Surrogate-model predictions for possibly hypothetical materials (not first-principles results).

ML-r²SCAN run on Cd3H18SiSn2 [P2_1/c], T = 300 K finished: phonon thermal conductivity of the isotopically pure crystal = 0.97 W/mK